Formula & Space group & Theory & Optical anisotropy Δn (589 nm) \\
\hline
Cs3Bi2US6 & C2/m & ML-r2SCAN+rVV10 shifted to the HSE06 gap & 0.23 \\
C$_{16}$H$_{12}$N$_2$O$_5$Sr & P2$_1$ & ML-r2SCAN+rVV10 shifted to the HSE06 gap & 0.3 \\